Estimates, from a fitted model

For each compound: ML-estimated formation energy [eV/atom]; ML-estimated volume per atom [Å³]; ML-estimated thermal conductivity [W/(cm K)]; ML-estimated Vickers hardness [GPa]; ML-estimated thermal expansion coefficient [10⁻⁶/K]
NiB₂ is -0.15 7.75 0.50 19.1 8.6
Pd₆Cl₄O₂ is -0.51 17.67 0.019 2.23 15.7
RbPF₆ is -3.00 15.03 0.015 1.13 35.0
triclinic Te₄O₇ (P1̄) is -1.09 15.09 0.026 4.06 16.3
Cl₃Ge₇H₆Si is -0.21 19.82 0.020 1.83 22.0
K₃Rb₉W₇O₂₇ is -2.33 19.43 0.012 1.60 32.0
Hg₂TeF₄ is -1.54 18.62 0.0067 1.04 26.6
TiMnGeTeO₈ is -2.05 11.93 0.025 6.8 6.2
Ge₀.₆Sb₀.₄B₃ is -0.06 11.15 0.26 21.1 5.3
Cd₃N₂ is 0.25 15.48 0.065 3.73 14.0
SrI2(H2O)2 is -1.37 18.09 0.011 0.96 26.9
ZrC₀.₈₂S₀.₁₈ is -1.27 13.87 0.26 18.9 7.8
CuAg₃Se₂ is -0.17 19.47 0.0028 0.52 17.8
Ba₄Al₄Si₂H₂O₁₅ is -3.17 13.96 0.017 6.8 9.6
tetragonal Sr₂PtC₂ (I4/mmm) is -0.42 21.3 0.029 4.00 13.6
CdBi is 0.01 30.1 0.10 0.80 16.2